crystal, space group, system, method, remark, result
FeNi₃, Pmmn, -, "ML-r2SCAN, from the Fermi surface", -, directionally averaged Drude plasma energy 6.09 eV
LaNb₇O₁₂, P2₁/c, hydrogen interstitial, ML-DD-RSH-CAM, further charges may be stable, trap level E_t − E_v (0/+1) 1.17 eV
La₃Sc₃Mo₂As₅P₅, P4/mmm, -, ML-r2SCAN+rVV10, -, predicted VBM–CBM gap 0.00 eV
Ca3Hf6N8, P-3m1, (01-11) surface, ML-DFT (r2SCAN), -, work function Φ 2.39 eV
ScCe₇, Im-3m, -, "ML-r2SCAN, quasi-harmonic to first order", -, r²SCAN orientation-averaged coefficient of linear thermal expansion at 300 K 12.0 ×10⁻⁶ K⁻¹
amorphous W76B15Hf9, -, -, ML-DFT (r2SCAN), a learned potential made the glass, ρ 16.65 g/cc
"CdTe(110) (F-43m)/Sr₃BiN(100) (Pm-3m), lattice match 3", -, -, ML-r2SCAN+rVV10 with HSE06 band edges, -, valence band step from Sr₃BiN to CdTe -1.33 eV
Sc₂Ga₆PdW₃, R-3m, -, ML-DFT (r2SCAN), -, elastic shear modulus 85 GPa
TiS₂, R-3m, aluminum substitutional on titanium, ML-DD-RSH-CAM, further charges may be stable, trap level E_t − E_v (-1/0) 0.00 eV
RhO₂, C2/m, -, "ML-r2SCAN, quasi-harmonic to first order", -, r²SCAN orientation-averaged coefficient of linear thermal expansion at 300 K 4.6 ×10⁻⁶ K⁻¹
Te₃SeO₈(001) (P-1)/RbO(011) (Immm), -, -, ML-r2SCAN+rVV10 with HSE06 band edges, -, valence band step from RbO to Te₃SeO₈ -2.73 eV
LaAcO2Se, P3m1, -, ML-DFT (r2SCAN), -, r2SCAN high-frequency relative permittivity 5.03